Neural-network predictions (not calculations).

Calculations on C13H10O3 (P-1) with ML-HSE06 hybrid DFT yield a predicted band gap of 3.33 eV.
Calculations on Rb2Sr3Si4Te4O24 (R-3) with ML-HSE06 hybrid DFT yield a predicted band gap of 5.08 eV.
With ML-HSE06 hybrid DFT, we obtain for KHgP3O9 (P212121) a predicted band gap of 4.87 eV.
With an ML model of an optimally tuned hybrid with spin-orbit coupling, we obtain for SiSnGe4Se12 (Cm) a predicted band gap of 2.37 eV.
With ML-HSE06 hybrid DFT, we obtain for Sm2Mo4O15 (P-1) (remark: 4f levels left out) a predicted band gap of 4.48 eV.
With ML-HSE06 hybrid DFT, we obtain for Sn13H14Cl2O (P-1) a predicted band gap of 1.40 eV.
Calculations on SrCa6Bi11Ir (P4/nmm) with ML-HSE06 hybrid DFT yield a predicted band gap of 0.00 eV.
With ML-HSE06 hybrid DFT, we obtain for SbF3 (Imm2) a predicted band gap of 6.04 eV.
Calculations on Ba5Mo3S11 (Aem2) with ML-DD-RSH-CAM with spin-orbit coupling yield a predicted band gap of 1.60 eV.
With ML-HSE06 hybrid DFT, we obtain for cubic antiperovskite Ni3InC a predicted band gap of 0.00 eV.
With ML-HSE06 hybrid DFT, we obtain for Pt6Au2Ge (P2/m) a predicted band gap of 0.00 eV.
Calculations on AuCH5SBr3 (P1) with ML-HSE06 hybrid DFT yield a predicted band gap of 1.30 eV.
Calculations on KCrMo2O8 (P-3m1) with ML-HSE06 hybrid DFT yield a predicted band gap of 4.19 eV.
With ML-HSE06 hybrid DFT, we obtain for NiRu2Pd2 (I4/mmm) a predicted band gap of 0.00 eV.
With ML-HSE06 hybrid DFT, we obtain for KNaCdS2O8 (P21) a predicted band gap of 6.06 eV.
With ML-HSE06 hybrid DFT, we obtain for K3AgF4 (I4/mmm) a predicted band gap of 4.25 eV.